Source of all values: a machine-learned model estimating the named method's output, not calculations or measurements. Some random noise has been added.

Using surrogate HSE06, we find that the neutral-interstitial binding energy for a vacancy with four Zn on neighbouring lattice sites in Ge (germanium) after capturing the Mn_i defect is 2.0 eV.
Our surrogate HSE06 estimate of the E_b for neutral defects (positive if bound) for zirconium on the germanium site next to an interstitial ruthenium atom in zinc-blende SiGe (F4̄3m, no. 216, long-range-ordered alloy) is 2.0 eV.
Turning to a Nb–Cu defect pair (Nb_Si–Cu_Ge) in zinc-blende SiGe (long-range-ordered alloy), the surrogate HSE06 binding energy (positive if they attract) (between neutral defects) amounts to about 2.2 eV.
Surrogate HSE06 | Fe_Si–Ni_i in diamond cubic Si (Fd-3m, cubic) | binding energy (positive if they attract) (between neutral defects) | 1.6 eV
For a lithium–sulfur defect pair (Li(Ge)–S(Si)) in zinc blende SiGe (ordered alloy), we find the surrogate HSE06 complex binding energy (neutral defects, positive means attraction) to be 3.2 eV.
For reference, the surrogate HSE06 binding energy of the complex (positive means attraction) for neutral pair from neutral constituents for the Pt_Si–Zr_Si complex in Si is 1.7 eV.
For Mn on Si's site next to P on Si's site in zinc-blende SiGe (F-43m, an ordered alloy), the surrogate HSE06 binding energy (positive if they attract) (between neutral defects) is 1.5 eV.
The short answer is that the surrogate HSE06 E_bind (positive means attraction) for neutral pair from neutral constituents for the (Zr_Ge–W_Ge) defect complex in zinc-blende Si0.5Ge0.5 (F-43m, an ordered alloy) is 0.8 eV.
